Estimated by a model fitted to DFT

At the ML-HSE06 level, O on N's site next to interstitial Be in wurtzite GaN in P63mc shows an Eb (isolated defects minus complex) for Fermi energy at the conduction band edge of 0.04 eV.

At the ML-HSE06 level, lithium replacing hafnium adjacent to silicon replacing oxygen in monoclinic HfO2 in P2_1/c, No. 14 shows an Eb (isolated defects minus complex) for Li_Hf′′′ + Si_O′ → (Li_Hf-Si_O)′′′′ of 0.19 eV.